KLa2AsTe2 (P-3m1)
functional: ML-HSE06
estimated minimum direct energy gap: 1.78 eV